Estimated by a model fitted to DFT

[ML-r2SCAN+rVV10] CdS(10-10) (P63mc) with a Ru(0001) (P63/mmc) overlayer (remark: this method failed a lab check: work of separation): work of separation W_sep = 1.77 J m-2
[ML-r2SCAN+rVV10] P-3m1 Sb2Te(0001) on R-3m Bi4Te3(10-14) (remark: this method failed a lab check: work of separation): work of separation W_sep = 0.4 J m-2
[ML-r2SCAN+rVV10] ScPt3(111) (Pm-3m) with a ScPd3(111) (Pm-3m) overlayer: work of separation W_sep = 4.25 J m-2
[ML-r2SCAN+rVV10] Cmcm CaTi2O4(001) on P6322 Ni3N(10-11): work of separation W_sep = 2.27 J m-2